These calculated values have been blurred a little, so none is exact.

The entry for substitutional Bi on Ge or Si sites at the Si$_{0.75}$Ge$_{0.25}$/Si(110) interface (sheet concentration of 1.19×10¹⁴ atoms/cm²) (remark: the alloy is an ordered stand-in) records the approximate DFT (r2SCAN) segregation energy from bulk Si as -0.03 eV.
Question: For Te_P at the In$_{0.5}$Al$_{0.5}$P/In$_{0.5}$Ga$_{0.5}$P(001) interface (sheet concentration of 0.78×10¹⁴ atoms/cm²), what is the segregation energy from bulk In$_{0.5}$Ga$_{0.5}$P in approximate DFT (r2SCAN)? Answer: about 0.03 eV.
According to approximate DFT (r2SCAN), the segregation energy from bulk Al$_{0.25}$Ga$_{0.75}$N for Mg in place of Al or Ga at the interface of Al0.25Ga0.75N on GaN(0001) (2.85×10¹⁴ per cm²) equals about -0.1 eV.
With approximate DFT (r2SCAN), the segregation energy from bulk Si for substitutional B on Ge or Si sites at the Si$_{0.5}$Ge$_{0.5}$/Si(001) interface (sheet concentration of 0.84×10¹⁴ atoms/cm²) (remark: the alloy is an ordered stand-in) is about -0.13 eV.
For an interstitial copper atom at the interface of In$_{0.5}$Ga$_{0.5}$As grown on (001)-oriented InP (sheet concentration of 1.43×10¹⁴ atoms/cm²), approximate hybrid DFT (HSE06) gives the segregation energy from bulk InP as 0.00 eV.
Here the segregation energy from bulk Si$_{0.25}$Ge$_{0.75}$ for Se in place of Ge or Si at the interface of Ge on Si0.25Ge0.75(001) (1.59×10¹⁴ per cm²) (remark: the alloy is an ordered stand-in) is given by approximate DFT (r2SCAN) as -0.09 eV.
What does approximate DFT (r2SCAN) give for the segregation energy from bulk Si of a substitutional Zn impurity (Ge or Si site) at the Ge-on-Si(001) interface (sheet concentration of 1.69×10¹⁴ atoms/cm²)? about -0.8 eV.
For substitutional In on Ge or Si sites at the Si$_{0.5}$Ge$_{0.5}$/Si(001) interface (sheet concentration of 1.69×10¹⁴ atoms/cm²) (remark: the alloy is an ordered stand-in), the segregation energy from bulk Si$_{0.5}$Ge$_{0.5}$ expected from approximate hybrid DFT (HSE06) is 0.14 eV.
In this work, the segregation energy from bulk GaSb for C in place of Sb at the interface of InAs on GaSb(001) (1.33×10¹⁴ per cm²) at the approximate hybrid DFT (HSE06) level is 0.0 eV.
Using approximate DFT (r2SCAN), we find that the segregation energy from bulk Ge for O as an interstitial at the interface of GaAs on Ge(001) (0.78×10¹⁴ per cm²) (remark: a nearly equal site gives another shift) is -0.08 eV.
Note on S_As at the In$_{0.25}$Ga$_{0.75}$As/GaAs(001) interface (sheet concentration of 1.56×10¹⁴ atoms/cm²): segregation energy from bulk GaAs with approximate hybrid DFT (HSE06) is -0.19 eV.
Approximate DFT (r2SCAN) puts the segregation energy from bulk Si for substitutional P on Ge or Si sites at the Si$_{0.5}$Ge$_{0.5}$/Si(111) interface (sheet concentration of 1.95×10¹⁴ atoms/cm²) (remark: the alloy is an ordered stand-in) at 0.0 eV.
